A machine-learned model estimated all of the following values to approximate the stated functional; they are not calculations or measurements. Some random noise has been added.

Method: surrogate r2SCAN meta-GGA; property: relaxed separation work; structure: the In(101)/Ta-terminated aluminium diboride-structured TaB2(0001) stack with hydrogen at a coverage of 1.12 ML between the layers (remark: not checked against measurements); value: 0.8 J/m².
At the surrogate r2SCAN+rVV10 level, the work of separation for CuZn(110) deposited over hydrogen at 0.69 monolayer coverage on CuAl2-structured Ni2B(101) (remark: this method has passed no lab check, and failed one on pairs that react) is 2.1 J/m².
The short answer is that the surrogate r2SCAN meta-GGA interfacial work of separation for TiN(001) in contact with anti-CdI2-structured Ta2C(01-12) across an interface containing fluorine at a dose of 1.0e15 cm^-2 (remark: not checked against measurements) is 0.7 J/m².
The relaxed separation work for C-terminated tungsten carbide-structured WC(0001) coated with Cr(110), with hydrogen impurities at 6.8e14 cm⁻² at the boundary (remark: this method has passed no lab check, and failed one on pairs that react), according to surrogate r2SCAN+rVV10, is 5.6 J/m².
Result for rhombohedral trifluoride-structured AlF3(01-12) coated with Pb(111), with phosphorus at a dose of 1.2e15 cm^-2 at the boundary (remark: this method failed a lab check: a work of adhesion's change between two substrates), surrogate r2SCAN+rVV10 level, work of separation (relaxed, with the impurity staying on whichever surface gives the lower energy): 0.2 J/m².
Within surrogate r2SCAN meta-GGA, the relaxed separation work for the Sb(0001)-on-orthorhombic perovskite-structured LaGaO3(120) interface carrying titanium at 2/3 monolayer coverage (remark: not checked against measurements) comes to 0.9 J/m².
In this work, the work of adhesion (energy per area to part the interface into relaxed surfaces, leaving the impurity where the energy is lower) for TiO2(100) (rutile type) covered first with an amount of manganese equivalent to 1/3 ML and then with TiN(001) (remark: not checked against measurements) at the surrogate r2SCAN meta-GGA level is 1.5 J/m².
The entry for Cu(001) on B-terminated aluminium diboride-structured TiB2(0001) with zirconium at 3/4 monolayer coverage between them (remark: this method has passed no lab check, and failed one on pairs that react) records the surrogate r2SCAN+rVV10 work of separation after relaxation as about 4.33 J/m².
System: a layer of NiAl(110) on a substrate of W5Si3-structured Mo5Si3(101) with 7.7e14 fluorine atoms per square centimetre sandwiched between them (remark: this method has passed no lab check, and failed one on pairs that react); functional: surrogate r2SCAN+rVV10; impurity-modified work of separation: about 1.3 J/m².
